Properties predicted by machine learning for real and hypothetical materials (not simulated directly).

- crystalline Ru$_{3}$Pd/amorphous ZrO$_{2}$ stack: ML-r2SCAN meta-GGA (remark: a learned potential made the glass; this method failed a lab check) metal gate effective work function 4.6 eV
- monoclinic Ca$_{6}$MnNi (C2/m), (001)-oriented surface: ML-r2SCAN meta-GGA work function 2.8 eV
- glassy FeCoB (atomic ratio Fe:Co:B = 44:26:30): ML-r2SCAN meta-GGA (remark: a learned potential made the glass) formation energy per atom 0.0 eV atom⁻¹
- CuPd(110) on B-ended AlB2(0001) (aluminium diboride structure): ML-r2SCAN+rVV10 (remark: this method failed a lab check) W$_{sep}$ 3.6 J/m2
- tetragonal CaS$_{2}$Zn (P-4m2), (001)-oriented surface, from the bulk band edges: ML-HSE06 hybrid DFT E$_{vac}$ − E$_{VBM}$ 6.2 eV
- monoclinic NiSe$_{3}$Te (C2/m), (100)-oriented surface: ML-vdW-DF3-opt2 work function 5.1 eV
- amorphous SiO$_{2}$/HfO$_{2}$ with a mixed-oxide dipole layer (75% Ba, 25% Bi): ML-r2SCAN meta-GGA (remark: a learned potential made the glass; this method failed a lab check; the HfO2 is largely crystalline) Vth change -1.30 V
- Ga$_{0.25}$Al$_{0.75}$P/In$_{0.125}$Ga$_{0.875}$As$_{0.8125}$P$_{0.1875}$ heterojunction on AlAs(001): ML-HSE06 + spin-orbit coupling (remark: this method failed a lab check) valence band offset of Al$_{0.75}$Ga$_{0.25}$P with respect to In$_{0.125}$Ga$_{0.875}$As$_{0.8125}$P$_{0.1875}$ -0.7 eV
- rhombohedral yttrium aluminium borate (YAl$_{3}$(BO$_{3}$)$_{4}$) (R32), substitutional Ti impurity at the Al site: ML-HSE06 hybrid DFT (remark: further charges may be stable) ε(-/0) − E$_{v}$ 5.9 eV
- Hf$_{30.5}$Lu$_{3.4}$O$_{66.1}$ glass: ML-r2SCAN meta-GGA (remark: a learned potential made the glass) static dielectric constant 19
- amorphous Hf82Ba12Al6 oxide: ML-r2SCAN meta-GGA (remark: a learned potential made the glass) static dielectric constant 17
- monoclinic S$_{2}$Se$_{2}$SnZn$_{2}$ (P2$_{1}$/m): ML-r2SCAN+rVV10 m$_{e}$* 0.22 m₀
- MgZn3Se4 (P-43m), Al on Zn's site: ML-DD-RSH-CAM (remark: further charges may be stable) ε(0/+) − E$_{v}$ 3.3 eV
- orthorhombic Cd$_{2}$Se$_{3}$Zn (Cmc2$_{1}$), temperature: 300: ML-r2SCAN meta-GGA average lattice thermal conductivity κ$_{L}$ at room temperature without isotope scattering (Boltzmann transport equation, r2SCAN) 5 W/(m K)
- orthorhombic Ca$_{3}$N$_{4}$W (Pmn2$_{1}$): ML-r2SCAN meta-GGA m$_{e}$* 1.8 m₀
- cubic dilithium oxide (Li$_{2}$O) (Pn-3m), (111)-oriented surface, from the bulk band edges: ML-r2SCAN meta-GGA E$_{vac}$ − E$_{VBM}$ 3.8 eV